A fitted model's guesses for materials that may not exist (not calculations):

ScZrMn4 in R3m was studied in ML-r2SCAN meta-GGA, where its C33 equals 160 GPa.
Within ML-r2SCAN meta-GGA, Ti3Co2Sc in P4/mmm is found to have a C33 of 175 GPa.